Surrogate-model predictions

compound & space group & system & functional & result \\
\hline
GaSb & - & diffusing W interstitials in the 0 charge state, zinc-blende & ML-r2SCAN & migration barrier 0.97 eV \\
TiO2 & - & interstitially diffusing Ta with charge +5, anatase & estimated HSE06 & hopping barrier for long-range diffusion 2.4 eV \\
hcp Ti & - & Ti-site B with an adjacent Ti vacancy & ML-r2SCAN & long-range migration barrier 1.1 eV \\
ZnS & - & Al_Zn–V_Zn complex carrying total charge -1, zinc-blende & ML-HSE06 & energy barrier for diffusion (excluding formation) 1.73 eV \\
Cu2O & Pn-3m & migration of interstitial sulfur, cuprite, charge -2 & ML-r2SCAN & migration enthalpy 0.39 eV \\
LaAlO3 & R-3c & interstitial Pd atoms in the +2 charge state, rhombohedral & surrogate r2SCAN & migration barrier 2.24 eV \\
MgO & Fm-3m & interstitially diffusing Bi, q = +3, rock-salt & ML-predicted r2SCAN & activation energy for migration 2.08 eV \\
ZrO2 & P21/c & interstitial Al diffusion, monoclinic, charge +3 & ML-estimated HSE06 & diffusion barrier 2.19 eV \\